Calculated results with some random noise added

Crystal & Symmetry & System & Functional & Remark & Result \\
\hline
InGaZnO4 & P2/m & Ga on Zn's site next to a vacancy of In, an ordered alloy & approximate HSE06 & Ga_Zn–v_In(0) can rearrange into a lower defect; Ga_Zn–v_In can rearrange into a lower defect; the host may rearrange around v_In(0) & binding energy of the complex (neutral defects, > 0 is attractive) 1.96 eV \\
zinc-blende GaAs & F-43m & vacancy of As next to interstitial H & approximate HSE06 & v_As–H_i can rearrange into a lower defect; v_As can rearrange into a lower defect & binding energy of the complex ((V$_{\mathrm{As}}$–H$_{\mathrm{i}}$)$^{0}$ from V$_{\mathrm{As}}^{-}$ + H$_{\mathrm{i}}^{+}$, > 0 is attractive) 2.3 eV \\